1. NaCl-type NdN(100)/cubic BaSnO₃(110) junction, fit 2: ML-r2SCAN+rVV10 (remark: this method failed a lab check) work of separation 1.03 J/m^2
2. tetragonal AgIn₅Se₈(001)/tetragonal BaTiO₃(100) junction: ML-r2SCAN+rVV10 (remark: this method failed a lab check) work of separation 0.58 J/m^2
3. cubic MgAl₂O₄(100)/tetragonal SnO₂(101) junction: ML-r2SCAN+rVV10 (remark: this method failed a lab check) work of separation 2.94 J/m^2
4. Pbca HfO2(010) on I41/amd ThCl4(100): ML-r2SCAN+rVV10 (remark: this method failed a lab check) work of separation 0.97 J/m^2
5. pyrite-type PtAs₂(100)/413 MAX phase AlTi₄N₃(0001) junction: ML-r2SCAN+rVV10 (remark: this method failed a lab check) work of separation 3.91 J/m^2
6. hexagonal TaB₂(10-11)/tetragonal NbAs(101) junction: ML-r2SCAN+rVV10 (remark: this method failed a lab check) work of separation 2.59 J/m^2
7. hexagonal Ti(10-11)/monoclinic ZrO₂(11-1) junction: ML-r2SCAN+rVV10 (remark: this method failed a lab check) work of separation 2.76 J/m^2
8. cubic TiN(100)/hexagonal Sc₂O₂S(0001) junction: ML-r2SCAN+rVV10 (remark: this method failed a lab check) work of separation 1.14 J/m^2
9. cubic ZrC(100)/face-centered cubic Pd(100) junction: ML-r2SCAN+rVV10 (remark: this method failed a lab check) work of separation 3.22 J/m^2
10. Pnma NiSi(111) on F-43m GaAs(111)B: ML-r2SCAN+rVV10 (remark: this method failed a lab check) work of separation 2.15 J/m^2
11. rhombohedral Ni₃S₂(10-11)/orthorhombic FeP₂(010) junction: ML-r2SCAN+rVV10 (remark: this method failed a lab check) work of separation 1.40 J/m^2
12. antifluorite Na₂O(110)/cubic BaZrO₃(110) junction, fit 2: ML-r2SCAN+rVV10 (remark: this method failed a lab check) work of separation 1.49 J/m^2
13. α-CaF₂(111)/rhombohedral B(10-11) junction: ML-r2SCAN+rVV10 (remark: this method failed a lab check) work of separation 1.17 J/m^2
14. body-centered cubic Li(110)/cubic SrHg(100) junction: ML-r2SCAN+rVV10 (remark: this method failed a lab check) work of separation 1.51 J/m^2
15. orthorhombic YFeO₃(001)/cubic HfO₂(110) junction: ML-r2SCAN+rVV10 (remark: this method failed a lab check) work of separation 2.35 J/m^2
16. orthorhombic ZrPtGe(001)/rhombohedral KErS₂(10-14) junction: ML-r2SCAN+rVV10 (remark: this method failed a lab check) work of separation 1.16 J/m^2
17. orthorhombic Ni₂Si(100)/trigonal La₂O₃(01-11) junction: ML-r2SCAN+rVV10 (remark: this method failed a lab check) work of separation 1.74 J/m^2
18. trigonal Ti₂O(0001)/triclinic In₄Sn₃O₁₂(001) junction: ML-r2SCAN+rVV10 (remark: this method failed a lab check) work of separation 5.06 J/m^2
19. rutile-type RuO₂(100)/orthorhombic YGe₃(021) junction: ML-r2SCAN+rVV10 (remark: this method failed a lab check) work of separation 2.77 J/m^2
20. Fm-3m LiCl(100) on P4/mmm Ca3BN3(110), fit 2: ML-r2SCAN+rVV10 (remark: this method failed a lab check) work of separation 0.59 J/m^2
21. tetragonal Hf₃Ge(100)/tetragonal CaMoO₄(101) junction, fit 2: ML-r2SCAN+rVV10 (remark: this method failed a lab check) work of separation 2.56 J/m^2
22. Fm-3m NaF(100) on P63/mmc Mg(10-10): ML-r2SCAN+rVV10 (remark: this method failed a lab check) work of separation 0.47 J/m^2
23. fcc Ni(100)/face-centered cubic Au(111) junction: ML-r2SCAN+rVV10 (remark: this method failed a lab check) work of separation 3.41 J/m^2
24. body-centered cubic Mo(110)/zinc-blende AgI(111)B junction: ML-r2SCAN+rVV10 (remark: this method failed a lab check) work of separation 1.81 J/m^2